Machine-learning estimates for real and hypothetical materials

compound  space group  case  method  remark  result
Fr4Cs2Hg3O6(101) slab  #1  from the bulk band edges  ML-hybrid DFT (HSE06)  -  ionisation energy 3.81 eV
β-Al1.25Ga0.75O3/β-Al1.5Ga0.5O3 on β-Ga2O3(001)  -  -  an ML model of a dielectric-dependent hybrid+SOC  this method failed a lab check  valence band discontinuity ΔE_v (positive if higher in β-Al1.25Ga0.75O3) 0.09 eV